Estimates for ideal, clean interfaces

compound & method & remark & result \\
\hline
film of BaS$_{3}$(100) on Te$_{2}$O$_{5}$(10$\bar{1}$) & ML-estimated r2SCAN+rVV10 & - & ideal work of separation (W$_{sep}$) 0.8 J/m^2 \\
P42/mnm CoGa3(111) on P63/mmc V2AlC(0001) & ML-estimated r2SCAN+rVV10 & - & ideal work of separation (W$_{sep}$) 4.2 J/m^2 \\
film of LaCu$_{2}$(10$\bar{1}$0) on Mo(111) & ML-estimated r2SCAN+rVV10 & - & ideal work of separation (W$_{sep}$) 3.8 J/m^2 \\
Pm-3m TaIr3(111) on Fd-3m MgCu2(111) & ML-estimated r2SCAN+rVV10 & - & ideal work of separation (W$_{sep}$) 4.2 J/m^2 \\
film of Hf(0001) on LaRu$_{2}$(100) & ML-estimated r2SCAN+rVV10 & - & ideal work of separation (W$_{sep}$) 4.2 J/m^2 \\
film of HfMo$_{2}$(110) on YGe$_{3}$(010) & ML-estimated r2SCAN+rVV10 & - & ideal work of separation (W$_{sep}$) 4.3 J/m^2 \\
film of TaN(10$\bar{1}$0) (P$\bar{6}$m2) on KLaTe$_{2}$(01$\bar{1}$2) & ML-estimated r2SCAN+rVV10 & this method failed a lab check: work of separation & ideal work of separation (W$_{sep}$) 0.4 J/m^2 \\
film of Nb$_{6}$C$_{5}$(11$\bar{1}$) on TiO$_{2}$(100) (P4$_{2}$/mnm) & ML-estimated r2SCAN+rVV10 & this method failed a lab check: work of separation & ideal work of separation (W$_{sep}$) 2 J/m^2 \\
film of CuCrO$_{2}$(1$\bar{1}$02) on SnO$_{2}$(101) & ML-estimated r2SCAN+rVV10 & - & ideal work of separation (W$_{sep}$) 1.4 J/m^2 \\
film of CdZnTe$_{2}$(112) [zincblende (110)] on AgAlTe$_{2}$(110) & ML-estimated r2SCAN+rVV10 & - & ideal work of separation (W$_{sep}$) 0.8 J/m^2 \\
film of TiSi(210) on Si$_{2}$N$_{2}$O(110) & ML-estimated r2SCAN+rVV10 & this method failed a lab check: work of separation & ideal work of separation (W$_{sep}$) 2 J/m^2 \\
film of LaZn$_{5}$(11$\bar{2}$1) on MgCu$_{2}$(100) & ML-estimated r2SCAN+rVV10 & - & ideal work of separation (W$_{sep}$) 2.8 J/m^2 \\
Pnma SnSe(100) on P4/nmm LaCuOSe(101) & ML-estimated r2SCAN+rVV10 & - & ideal work of separation (W$_{sep}$) 0.7 J/m^2 \\
film of Ni(111) on LiGa(111) & ML-estimated r2SCAN+rVV10 & - & ideal work of separation (W$_{sep}$) 2.3 J/m^2 \\
Fddd TiSi2(001) on Fm-3m LaH2(111) & ML-estimated r2SCAN+rVV10 & - & ideal work of separation (W$_{sep}$) 1.9 J/m^2 \\
Pnma Cr3C(001) on Fm-3m Co2MnSi(111) & ML-estimated r2SCAN+rVV10 & - & ideal work of separation (W$_{sep}$) 5.6 J/m^2 \\
film of Fe$_{4}$N(100) on NaCl(100) & ML-estimated r2SCAN+rVV10 & this method failed a lab check: work of separation & ideal work of separation (W$_{sep}$) 0.7 J/m^2 \\
film of SrSb$_{2}$O$_{6}$(10$\bar{1}$2) on cubic ZnS(110) & ML-estimated r2SCAN+rVV10 & - & ideal work of separation (W$_{sep}$) 0.9 J/m^2 \\
film of Pd$_{2}$Si(0001) on AlTaO$_{4}$(001) & ML-estimated r2SCAN+rVV10 & this method failed a lab check: work of separation & ideal work of separation (W$_{sep}$) 1 J/m^2 \\
film of YbSi$_{2}$(10$\bar{1}$1) on Ca$_{3}$Ti$_{2}$O$_{7}$(110) & ML-estimated r2SCAN+rVV10 & this method failed a lab check: work of separation & ideal work of separation (W$_{sep}$) 1.1 J/m^2 \\
film of Ru(0001) on IrF$_{3}$(10$\bar{1}$1) & ML-estimated r2SCAN+rVV10 & this method failed a lab check: work of separation & ideal work of separation (W$_{sep}$) 2.3 J/m^2 \\
Hf(0001) on MoN(0001) (δ-MoN structure) & ML-estimated r2SCAN+rVV10 & this method has passed no lab check, and failed one on pairs that react & separation work 5.4 J/m^2 \\
film of CrO$_{2}$(101) on hexagonal GaN(10$\bar{1}$0) & ML-estimated r2SCAN+rVV10 & this method failed a lab check: work of separation & ideal work of separation (W$_{sep}$) 1.6 J/m^2 \\
film of Cu$_{2}$WS$_{4}$(001) on polar orthorhombic ZrO$_{2}$(110) & ML-estimated r2SCAN+rVV10 & - & ideal work of separation (W$_{sep}$) 0.5 J/m^2 \\
film of AcH$_{2}$(111) on Cs$_{2}$TeCl$_{6}$(110) & ML-estimated r2SCAN+rVV10 & this method failed a lab check: work of separation & ideal work of separation (W$_{sep}$) 2.1 J/m^2 \\
film of Nb$_{5}$Te$_{4}$(100) on B(01$\bar{1}$2) & ML-estimated r2SCAN+rVV10 & this method failed a lab check: work of separation & ideal work of separation (W$_{sep}$) 2 J/m^2 \\
P42/mnm MoO2(100) on C2/c Ta6S(100) & ML-estimated r2SCAN+rVV10 & - & ideal work of separation (W$_{sep}$) 2.5 J/m^2 \\
film of LaRu$_{2}$(110) on YIr$_{2}$(100) & ML-estimated r2SCAN+rVV10 & - & ideal work of separation (W$_{sep}$) 3.6 J/m^2 \\
film of Al(111) on CaIn$_{2}$P$_{2}$(0001) & ML-estimated r2SCAN+rVV10 & this method failed a lab check: work of separation & ideal work of separation (W$_{sep}$) 1.6 J/m^2 \\
I4/mmm TiAl3(001) on R-3m KBiS2(11-20) & ML-estimated r2SCAN+rVV10 & this method failed a lab check: work of separation & ideal work of separation (W$_{sep}$) 1.6 J/m^2 \\
film of ThRh$_{3}$(100) on TaB(111) & ML-estimated r2SCAN+rVV10 & - & ideal work of separation (W$_{sep}$) 5.1 J/m^2 \\
film of Ta(110) on LaCuO$_{2}$(01$\bar{1}$2) & ML-estimated r2SCAN+rVV10 & this method failed a lab check: work of separation & ideal work of separation (W$_{sep}$) 2.6 J/m^2 \\